Surrogate-model predictions

We ran estimated r²SCAN+rVV10 on PtF4(110) (Fdd2) deposited on BP(111)B (F-43m) and found that its work of separation is 3.75 J/m².
When Pnnm OsAs2(010) on P-3m1 SrMg2N2(0001) is calculated with estimated r²SCAN+rVV10, the work of separation is 0.91 J/m².
We ran estimated r²SCAN+rVV10 on ScB2(10-11) (P6/mmm) deposited on GaF3(10-14) (R-3c) (remark: this method failed a lab check: work of separation) and found that its work of separation is 2.32 J/m².
When Cu3Au(100) (Pm-3m) deposited on CrB4(101) (Pnnm) is calculated with estimated r²SCAN+rVV10, the work of separation is 3.5 J/m².